Values estimated by a neural network for real and hypothetical materials (not first-principles results)

Formula	Symmetry	Method	Result
Sn2Re2TlCa2KO14(010)	P1	ML-RPBE	DFT (RPBE) adsorption energy for N* 2.3 eV
O3RhCu2(0001)	P-3m1	an ML model of the study of adsorption in HSE06+D4 (starting from r2SCAN's structures)	energy of adsorption of sulfur from D4-corrected HSE06 -0.6 eV